Estimated by a model fitted to DFT

Formula; Symmetry; System; Method; Remark; Result
zincite (ZnO); -; substitutional C on the O site next to interstitial H (C_O–H_i); surrogate HSE06; -; pairing energy for neutral pair from neutral constituents (energy cost of separating the pair) 1.97 eV
monoclinic ordered Hf0.5Zr0.5O2; Pc, No. 7; interstitial K next to interstitial K (K_i–K_i), atomically ordered alloy; ML-predicted HSE06; -; pairing energy for neutral pair from neutral constituents (energy cost of separating the pair) 0.57 eV
cubic Y2O3 (yttrium oxide); Ia-3, No. 206; interstitial F (F_i) diffusion, bixbyite, 1+ charge state; ML-predicted HSE06; -; migration barrier 2.41 eV
zinc-blende InP; -; substitutional Sn on the In site next to interstitial F (Sn_In–F_i); ML-HSE06; -; pairing energy for EF at the CBM (energy cost of separating the pair) 0.42 eV
hexagonal GaN; -; substitutional Zn on the Ga site next to interstitial Mn (Zn_Ga–Mn_i); ML-predicted HSE06; -; pairing energy for EF at the CBM (energy cost of separating the pair) 0.37 eV
3C-SiC; -; substitutional Ge on the Si site next to a missing Si atom (GeSi–VSi); surrogate HSE06; -; pairing energy for Ge_Si[0] + v_Si[-1] -> (Ge_Si-v_Si)[-1] (energy cost of separating the pair) -0.06 eV
m-HfO2; -; substitutional Na on the Hf site next to substitutional Zr on the Hf site (NaHf–ZrHf); ML-HSE06; shallow levels aren't counted; trap level Et − Ev (+1/0) 0.63 eV
cubic diamond (C); -; interstitial Cu next to interstitial F (Cu_i–F_i); surrogate HSE06; -; pairing energy for Cu_i[0] + F_i[-1] -> (Cu_i-F_i)[-1] (energy cost of separating the pair) 0.62 eV
monoclinic Ga2O3; -; gallium divacancy (VGa–VGa); estimated HSE06; -; pairing energy for v_Ga[-3] + v_Ga[-3] -> (v_Ga-v_Ga)[-6] (energy cost of separating the pair) -1.83 eV
hexagonal La2O3; P-3m1, No. 164; substitutional Se on the O site next to interstitial F (Se_O–F_i); surrogate HSE06; shallow levels aren't counted; trap level Et − Ev (+3/+1) 1.19 eV
α-quartz SiO2; P3221; Al on Si's site next to interstitial O; ML-HSE06; -; pairing energy for Al_Si[-1] + O_i[0] -> (Al_Si-O_i)[-1] (energy cost of separating the pair) 0.21 eV
zinc-blende GaAs; F-43m; interstitial H next to interstitial H; ML-estimated HSE06; -; pairing energy for EF at the CBM (energy cost of separating the pair) 1.01 eV
wurtzite AlN; -; substitutional C on the N site next to substitutional Na on the Al site (CN–NaAl); ML-predicted HSE06; -; pairing energy for C_N[+4] + Na_Al[+1] -> (C_N-Na_Al)[+5] (energy cost of separating the pair) 5.07 eV
beta-Si3N4; -; missing Si atom next to interstitial Be (v_Si–Be_i); ML-predicted HSE06; shallow levels aren't counted; trap level Et − Ev (-1/-2) 2.53 eV
diamond-cubic Ge; Fd-3m; Bi on Ge's site next to interstitial N; surrogate HSE06; -; pairing energy for EF at the VBM (energy cost of separating the pair) 0.08 eV
theta-Al2O3; C2/m, No. 12; substitutional Hf on the Al site next to interstitial Cr (Hf_Al–Cr_i); ML-estimated HSE06; -; pairing energy for EF at the CBM (energy cost of separating the pair) 1.1 eV